Approximate values from a learned model for real and hypothetical materials (not first-principles results).

Formula & Symmetry & System & Functional & Remark & Ionization potential (IP) [eV] \\
\hline
phenacite-type Li$_{2}$WO$_{4}$ & - & (0001) surface plane, from the bulk band edges & ML-hybrid DFT (HSE06) & - & 8.23 \\
Ba3PbV4O14 & P-1 & (110) surface, from the bulk band edges & ML-r2SCAN+U & - & 6.57 \\
hexagonal Tb$_{2}$O$_{3}$ & - & (01-11) surface plane, from the bulk band edges & ML-DFT (r2SCAN) & 4f levels left out & 5.85 \\
Na$_{2}$AgP & Cmcm & (010) surface plane, from the bulk band edges & ML-DFT (r2SCAN) & - & 3.08 \\
KPrTe2 & Fd-3m & (100) surface, from the bulk band edges & ML-r2SCAN+rVV10 & 4f levels left out & 4.77 \\
CoGaTiS$_{3}$ & P2$_{1}$/m & (001) surface plane, from the bulk band edges & ML-DFT (r2SCAN) & - & 5.20 \\
SnS & Cmcm & (111) surface plane, from the bulk band edges & ML-hybrid DFT (HSE06) & - & 4.76 \\
K$_{4}$Na$_{5}$Y$_{2}$ScCl$_{18}$ & P-1 & (010) surface plane, from the bulk band edges & ML-r2SCAN+rVV10 & - & 6.94 \\
Ba$_{2}$Ag$_{2}$HfS$_{5}$ & C2/m & (31-1) surface plane, from the bulk band edges & ML-hybrid DFT (HSE06) & - & 4.73 \\
TaNiO(AlO$_{4}$) & P-1 & (100) surface plane, from the bulk band edges & ML-r2SCAN+U & - & 6.93 \\
Rb$_{2}$Ni(H$_{2}$P$_{2}$O$_{7}$)$_{2}$·2H$_{2}$O & P-1 & (1-11) surface plane, from the bulk band edges & ML-hybrid DFT (HSE06) & - & 7.95 \\
Ge$_{5}$TeP$_{6}$Se$_{5}$ & Pm & (101) surface plane, from the bulk band edges & ML-DFT (r2SCAN) & - & 5.03 \\
Sc2SeO2 & R-3m & (0001) surface, from the bulk band edges & ML-hybrid DFT (HSE06) & - & 5.60 \\
BaGeF6 & R-3m & (10-10) surface, from the bulk band edges & ML-DFT (r2SCAN) & - & 9.60 \\
Np(P$_{2}$S$_{6}$)$_{2}$ & I4$_{1}$/a & (110) surface plane, from the bulk band edges & ML-hybrid DFT (HSE06) & - & 7.22 \\
Ga$_{2}$AlSb$_{3}$ & I-4m2 & (100) surface plane, from the bulk band edges & ML-r2SCAN+rVV10 & - & 4.79 \\
Ra$_{2}$AlTaO$_{6}$ & Fm-3m & (111) surface plane, from the bulk band edges & ML-DFT (r2SCAN) & - & 4.42 \\
LuMoO$_{4}$ & P2/c & (11-1) surface plane, from the bulk band edges & ML-hybrid DFT (HSE06) & - & 5.85 \\
La$_{2}$TiSe$_{5}$ & Pnma & (012) surface plane, from the bulk band edges & ML-DFT (r2SCAN) & - & 4.93 \\
Ag$_{3}$I$_{2}$F & Cmcm & (113) surface plane, from the bulk band edges & ML-DFT (r2SCAN) & - & 5.90 \\
Cs$_{2}$MgP$_{2}$O$_{6}$ & R-3m & (01-18) surface plane, from the bulk band edges & ML-hybrid DFT (HSE06) & - & 6.01 \\
ordered CuGa$_{0.5}$Al$_{0.5}$Te$_{2}$ & I-42m & (001) surface plane, from the bulk band edges & ML-DFT (r2SCAN) & - & 4.48 \\
Ag$_{2}$Ti$_{6}$O$_{13}$ & C2/m & (100) surface plane, from the bulk band edges & ML-DFT (r2SCAN) & - & 5.95 \\
Ca$_{3}$WO$_{6}$ & P2$_{1}$/c & (10-1) surface plane, from the bulk band edges & ML-hybrid DFT (HSE06) & - & 7.36 \\